Machine-learning estimates, not calculations

Crystal  Space group  System  Method  Binding energy (positive if they attract) (Fermi level at the host's own trapped hole's level) [eV]
monoclinic HfO2  P21/c  La on the Hf site next to a vacancy on the Hf site  ML-estimated HSE06  0.36